Neural-network predictions for materials that may not exist.

With ML-r²SCAN+rVV10 with HSE06 band edges, we obtain for Au(001) on SrO-ended SrTiO3(001) (cubic perovskite structure) an n-type Schottky barrier of 1.93 eV. With ML-r²SCAN+rVV10 with HSE06 band edges, we obtain for rock salt-structured LiCl(110) covered by CuZn(110) an n-type Schottky barrier of 4.11 eV.